Machine-learning estimates, not calculations

Within estimated r2SCAN+rVV10, Ho(0001) on top of Mo₂C(101) is found to have an ideal work of separation of 4.08 J/m².
NbO(100) on top of CsF(100) was studied in estimated r2SCAN+rVV10 (remark: this method failed a lab check: work of separation), where its ideal work of separation equals 1.49 J/m².
Within estimated r2SCAN+rVV10, ZnGa₂O₄(110) on top of AlInP₂(112) [zincblende (110)] is found to have an ideal work of separation of 1.71 J/m².
ZrSiS(001) on top of Si₂CN₄(100) was studied in estimated r2SCAN+rVV10 (remark: this method failed a lab check: work of separation), where its ideal work of separation equals 0.48 J/m².
Within estimated r2SCAN+rVV10, Pbcn V2C(010) on P6/mmm BaAg5(0001) is found to have an ideal work of separation of 2.25 J/m².
Within estimated r2SCAN+rVV10, P63/mmc Os(10-10) on P6/mmm ThNi2(10-10) is found to have an ideal work of separation of 5.34 J/m².
Within estimated r2SCAN+rVV10, P-6m2 WN(0001) on P3221 SiO2(01-11) (remark: this method failed a lab check: work of separation) is found to have an ideal work of separation of 2.5 J/m².
Within estimated r2SCAN+rVV10, NiB(110) on top of ThP(100) is found to have an ideal work of separation of 2.68 J/m².
R32 Ni3Se2(10-11) on Fd-3m YRh2(100) was studied in estimated r2SCAN+rVV10, where its ideal work of separation equals 2.09 J/m².
Fm-3m Au(110) on C2/m Nb6C5(021) was studied in estimated r2SCAN+rVV10, where its ideal work of separation equals 2.73 J/m².
Within estimated r2SCAN+rVV10, GeS(001) on top of HgCdTe₂(100) [zincblende (110)] is found to have an ideal work of separation of 0.25 J/m².
Within estimated r2SCAN+rVV10, InGaZnO₄(112̄0) on top of Sr₃BiN(110) is found to have an ideal work of separation of 1.74 J/m².